Surrogate-model predictions for real and hypothetical materials:

[ML-r2SCAN with HSE06 band edges] TbErAg₂Se₄ in No. 35, manganese substitutional on erbium, growth conditions most conducive to defect formation (remark: further charges may be stable): defect formation energy with E_F halfway between the VBM and CBM = -0.17 eV
[ML-r2SCAN+rVV10 with HSE06 band edges] CdSnP2 in I-42d, interstitial P, in the growth that favours it most (remark: further charges may be stable): defect formation energy with E_F halfway between the VBM and CBM = 2.42 eV
[an ML model of the study of a defect (r2SCAN, against HSE06's band edges, with one trapped carrier's self-interaction removed)] Ba4ZrO6 in R-3c, K on Ba's site (remark: further charges may be stable): defect formation energy (DFE) with E_F at the center of the band gap, under defect-favoring growth conditions = -0.82 eV
[ML-r2SCAN with HSE06 band edges] Ti₃GeO₈ in No. 21, aluminum substitutional on titanium, growth conditions most conducive to defect formation (remark: further charges may be stable): defect formation energy with E_F halfway between the VBM and CBM = 0.57 eV
[ML-r2SCAN+rVV10 with HSE06 band edges] CaBr2·6H2O in P321, Si on O's site, in the growth that favours it most (remark: further charges may be stable): defect formation energy with E_F halfway between the VBM and CBM = 5.38 eV
[ML-r2SCAN with HSE06 band edges] Sr₈Mg₁₂Te₁₀Se₅S₅ in No. 1, selenium-site vacancy, growth conditions most conducive to defect formation (remark: further charges may be stable): defect formation energy with E_F halfway between the VBM and CBM = 0.95 eV
[ML-r2SCAN with HSE06 band edges] SrCuSbOSe₂ in No. 11, magnesium substitutional on copper, growth conditions most conducive to defect formation (remark: further charges may be stable): defect formation energy with E_F halfway between the VBM and CBM = 1.88 eV
[ML-r2SCAN with HSE06 band edges] weberite-type Y₃TaO₇ in No. 20, tungsten substitutional on tantalum, growth conditions most conducive to defect formation (remark: further charges may be stable): defect formation energy with E_F halfway between the VBM and CBM = -0.07 eV
[an ML model of the study of a defect (r2SCAN+rVV10, against HSE06's band edges)] MoTe₂O₇ in No. 2, fluorine at an interstitial site (remark: further charges may be stable): defect formation energy (DFE) with E_F at the center of the band gap, under defect-favoring growth conditions = 1.28 eV
[ML-r2SCAN with HSE06 band edges] ReSeS in No. 15, selenium-site vacancy, growth conditions most conducive to defect formation (remark: further charges may be stable): defect formation energy with E_F halfway between the VBM and CBM = 1.93 eV
[ML-r2SCAN with HSE06 band edges] Sc₃GaO₆ in No. 148, molybdenum substitutional on gallium, growth conditions most conducive to defect formation (remark: further charges may be stable): defect formation energy with E_F halfway between the VBM and CBM = 0.28 eV
[ML-r2SCAN+rVV10 with HSE06 band edges] CdInAsS in No. 160, sulfur-site vacancy, growth conditions most conducive to defect formation (remark: further charges may be stable): defect formation energy with E_F halfway between the VBM and CBM = 1.38 eV